Read every value below as a machine-learned estimate of what the stated method would give, not as a calculation or measurement. Some random noise has been added.

Going by estimated HSE, the binding energy (positive if they attract) (between neutral defects) for the Sr_Sc–F_O pair in cubic O₃Sc₂ should be about 5.2 eV.
Estimated HSE pair binding energy (> 0 is attractive) for neutral pair from neutral constituents for a vacancy of Ce next to interstitial Li in ceria (CeO2) (Fm-3m): about 4.27 eV.
For Re on In's site next to interstitial Pd in bixbyite In2O3 (Ia-3), the binding energy (positive if they attract) (between neutral defects) at the estimated HSE level of theory is about 0.45 eV.
When Nb in an interstitial position paired with Bi incorporated on the O sublattice in monoclinic Ga2O3 is treated with estimated HSE, the binding energy (positive if they attract) (between neutral defects) is 1.5 eV.
The estimated HSE binding energy (positive if they attract) (between neutral defects) for silver at the gallium position neighboring yttrium at the gallium position in zinc-blende gallium antimonide (F-43m, no. 216) is about 1.0 eV.
Applied to the P–vacancy complex (P_Al–V_N) in 2H-aluminium nitride, estimated HSE gives the E_bind for neutral defects (energy released on pairing) as about 1.4 eV.
Estimated HSE puts the binding energy E_b for neutral defects (positive = bound) for the N(C)-Mnᵢ associate in 4H-silicon carbide (P6₃mc) at 1.23 eV.
With estimated HSE, the association energy (neutral pair from neutral constituents, energy cost of separating the pair) for a Cr-for-Sr substitution adjacent to Fe at an interstitial site in tetragonal strontium titanate (I4/mcm) is 2.94 eV.
